| formula | theory | work of separation without relaxation [J/m2] |
|---|---|---|
| single-layer ZrSe2 contacted by AuIn2(111) | ML-r²SCAN+rVV10 | 0.57 |
| single-layer GaS contacted by PdBi2 | ML-r²SCAN+rVV10 | 0.25 |
| single-layer Bi2Te3 contacted by TiN(100) | ML-r²SCAN+rVV10 | 0.65 |
| single-layer GeS contacted by Au(110) | ML-r²SCAN+rVV10 | 1.08 |
| monolayer α-In2Se3 (tetrahedral In down) on MoSi2(110) | ML-r²SCAN+rVV10 | 1.41 |
| single-layer GaSe contacted by Au(111) | ML-r²SCAN+rVV10 | 0.50 |
| single-layer BiOBr contacted by PdBi2 | ML-r²SCAN+rVV10 | 0.28 |
| single-layer Bi2Te3 contacted by Pt(111) | ML-r²SCAN+rVV10 | 1.65 |
| single-layer PdSe2 contacted by Ag(111) | ML-r²SCAN+rVV10 | 0.99 |
| single-layer PbI2 contacted by Zn(10-10) | ML-r²SCAN+rVV10 | 0.25 |
| single-layer SnS contacted by Mg(0001) | ML-r²SCAN+rVV10 | 0.54 |
| single-layer phosphorene contacted by Cu(111) | ML-r²SCAN+rVV10 | 1.49 |